Machine-learning estimates for possibly hypothetical materials

As27Te38Se35 glass / ML-r2SCAN+D3 (remark: a learned potential made the glass) / formation energy per atom 0.05 eV atom⁻¹
Al7PtPdTi (P21/m) / ML-HSE06 hybrid DFT / estimated band gap E_g 0.00 eV